Predictions of a model fitted to DFT for known or invented materials (not first-principles results).

We ran ML-r2SCAN+rVV10 on the (20-1) surface of Rb2Ag2ThS4 (space group C2/m) and found that its surface energy γ is 0.47 J/m^2.

When Po substituting for F in AgC₆F₅ (space group Cmcm) (at the chemical potential limit most favorable to the defect) is calculated with ML-r2SCAN+rVV10 with HSE06 band edges (remark: further charges may be stable), the formation energy with the Fermi level at midgap is 2.63 eV.

We ran ML-r2SCAN+rVV10 with HSE06 band edges on Ge (111) [Fd3̄m] on a Sr₂PdO₃ (101) [Immm] substrate, fit 2 and found that its valence band lineup (Ge measured from Sr₂PdO₃) is 1.32 eV.

When Er on Pt's site in BaSm2PtO5 (space group P4/mbm) is calculated with ML-r2SCAN with HSE06 band edges (remark: further charges may be stable; 4f levels left out), the ε(+/0) − E_v is 2.74 eV.

We ran ML-DFT-r2SCAN on MgZn3Pt2O8 (space group Pc) and found that its estimated electronic band gap is 1.57 eV.

We ran ML-DFT-r2SCAN on amorphous Y-doped GeO₂ (12 cation % Y) (remark: a learned potential made the glass) and found that its estimated E_g including tail states is 3.65 eV.

We ran ML-DFT-r2SCAN on La₄Y₅GaRu₃Au (space group P4/mmm) and found that its estimated electronic band gap is 0.00 eV.

When the Ge/Sc₀.₈Hf₀.₂O₁.₆ interface is calculated with ML-r2SCAN with hybrid band edges (remark: a learned potential made the glass; this method failed a lab check), the ΔE_c (barrier for electrons) is 2.68 eV.

When the (001) facet of YTa₃Ti₈Mn₆Co₂ (space group I4̄m2) is calculated with ML-DFT-r2SCAN, the E_vac − E_F is 2.90 eV.

We ran ML-DFT-r2SCAN on a ZnRh gate on Al₂O₃ (remark: a learned potential made the glass) and found that its unrelaxed W_sep is 1.09 J/m^2.

We ran ML-DFT-r2SCAN on Ho₂Sc₂S₅ (space group C2/m) and found that its free-carrier plasma frequency is 3.59 eV.

When the (100) facet of Re₃Al (space group Pm3̄n) is calculated with an ML model of the study of adsorption in HSE06 (starting from r2SCAN's structures), the fluorine adsorption energy calculated with the HSE06 hybrid functional is -1.27 eV.

When Ba₃MgFe₂SiNi₁₅ (space group R3m) is calculated with ML-DFT-r2SCAN, the free-carrier plasma frequency is 2.17 eV.

We ran ML-DFT-r2SCAN on SbI₇ (space group P4̄2₁m) and found that its r2SCAN-calculated ε_inf is 6.45.

We ran ML-DFT-r2SCAN on the (011) surface of Nb4AuC2 (space group Cmcm) and found that its E_vac − E_F is 3.78 eV.

We ran ML-r2SCAN+rVV10 on PtTe₂ monolayer supported on Td-MoTe₂ and found that its unrelaxed work of adhesion is 0.28 J/m^2.

When SrSc₃Ti₂S₈ (space group P222) is calculated with ML-DFT-r2SCAN, the CBM effective mass is 1.83 m₀.

We ran ML-r2SCAN+rVV10 with HSE06 band edges on I41/amd Sn(101) on Pm-3m RbMnF3(110) (remark: this method failed a lab check) and found that its n-type barrier height is 2.68 eV.

When YZnBC (space group P4/nmm) is calculated with ML-DFT-r2SCAN, the free-carrier plasma frequency is 4.86 eV.

We ran ML-r2SCAN+rVV10 with HSE06 band edges on the TbHg (100) [Pm3̄m]/Bi₂SiO₅ (100) [Cmc2₁] interface (remark: this method failed a lab check; 4f levels left out) and found that its n-type barrier height is 1.09 eV.

When TlAgTeF₆ (space group P321) (T = 300 K) is calculated with ML-r2SCAN+U, the isotopically pure lattice thermal conductivity is 0.43 W/(m K).

We ran ML-DFT-r2SCAN on amorphous Hf44Al44La12 oxide (remark: a learned potential made the glass) and found that its static relative permittivity is 15.5.

We ran ML-r2SCAN+rVV10 with HSE06 band edges on Fm-3m GeTe(100) on P63/mmc BaAgP(10-10) and found that its valence band lineup (GeTe measured from BaAgP) is -0.08 eV.

When the (001) facet of SnGeSe (space group P4/nmm) is calculated with ML-RPBE, the hydrogen adsorption energy calculated with the RPBE functional is 0.83 eV.